Properties predicted by machine learning for known or invented materials

When P-6m2 MoC(10-10) on I4/mcm Nb5Ge3(110), fit 3 is calculated with ML-r2SCAN+rVV10 (remark: this method failed a lab check), the work of separation W_sep is 4.9 J/m2.
We ran ML-r2SCAN with HSE06 band edges on a zinc antisite on the germanium site (Zn_Ge) in KZn2Ge2AsO7 [P212121] (remark: further charges may be stable) and found that its ε(+/0) − Ev is 1.0 eV.
When amorphous Si63Ta37 oxynitride with 17% N is calculated with ML-DFT-r2SCAN (remark: a learned potential made the glass), the predicted electronic band gap taking tail states into account is 2.8 eV.
We ran ML-DFT-r2SCAN on the (01-18) surface of Sc2Tc2Ag [R-3m] and found that its specific surface energy is 1.7 J/m2.
We ran ML-r2SCAN+rVV10 on Fm-3m CoSi2(110) on P-31c Ti3O(0001) (remark: this method failed a lab check) and found that its work of separation W_sep is 4.7 J/m2.
We ran ML-r2SCAN+rVV10 with HSE06 band edges on nitrogen substituting for sulfur (N_S) in BS2 [P21/c] (remark: further charges may be stable) and found that its ε(0/-) − Ev is 1.2 eV.
When the (101) surface of Ba2InSb2F [P42/mcm] is calculated with ML-r2SCAN+rVV10, the specific surface energy is 0.6 J/m2.
We ran ML-DFT-r2SCAN on a neutral oxygen monovacancy (V_O) in Sc18Mo2PoO36 [P-3] (O-rich) and found that its formation energy is 1.6 eV.